Surrogate-model predictions

## diamond cubic Si in Fd-3m, Al on Si's site next to Ga on Si's site
surrogate HSE06 hybrid DFT results
pairing energy for neutral defects (positive means attraction): 0.6 eV

## monoclinic ZrO2 in P21/c, Sn on Zr's site next to Zn on Zr's site
ML-HSE06 hybrid DFT results
remark: shallow levels aren't counted
double donor level (+/2+) above Ev: 0.23 eV

## zinc-blende GaAs in F-43m, Mo–Cu defect pair (MoGa–CuGa)
ML-predicted HSE06 hybrid DFT results
pairing energy for (Cu_Ga-Mo_Ga) (q = -1) from Cu_Ga (q = -2) + Mo_Ga (q = +1) (positive means attraction): 0.65 eV

## rhombohedral LaAlO3, Y–P defect pair (YAl–PO)
surrogate HSE06 hybrid DFT results
remark: shallow levels aren't counted
transition level (5+/7+) above Ev: 0.8 eV

## theta-Al2O3 in C2/m, C on O's site next to K on Al's site
ML-predicted HSE06 hybrid DFT results
remark: shallow levels aren't counted
triple acceptor level (3−/2−) above Ev: 5.54 eV

## 2H-WS2 in P63/mmc, Be on W's site next to Fe on W's site
estimated HSE06 hybrid DFT results
remark: shallow levels aren't counted
triple acceptor level (3−/2−) above Ev: 1.12 eV

## hexagonal GaN, vacancy–Li defect pair (VGa–LiGa)
surrogate HSE06 hybrid DFT results
remark: shallow levels aren't counted
triple acceptor level (3−/2−) above Ev: 2.37 eV

## 2H-WSe2, Na–Ba defect pair (Na_i–Ba_W)
ML-estimated HSE06 hybrid DFT results
pairing energy for neutral defects (positive means attraction): 1.56 eV

## HfZrO4 in Pc, H–Mg defect pair (H_i–Mg_Hf), modeled as an ordered alloy
ML-HSE06 hybrid DFT results
pairing energy for (Mg_Hf-H_i) (q = +2) from Mg_Hf (q = +1) + H_i (q = +1) (positive means attraction): 0.37 eV

## cubic Y2O3 in Ia-3, Fe on Y's site next to Sb on Y's site
ML-estimated HSE06 hybrid DFT results
pairing energy for (Fe_Y-Sb_Y) (q = +1) from Fe_Y (q = -1) + Sb_Y (q = +2) (positive means attraction): 0.94 eV

## c-In2O3, W–W defect pair (WIn–WIn)
estimated HSE06 hybrid DFT results
remark: shallow levels aren't counted
transition level (5+/6+) below Ec: 0.76 eV

## cubic BAs in F-43m, Ga on B's site next to a vacancy of B
ML-estimated HSE06 hybrid DFT results
remark: shallow levels aren't counted
double acceptor level (2−/−) below Ec: 0.65 eV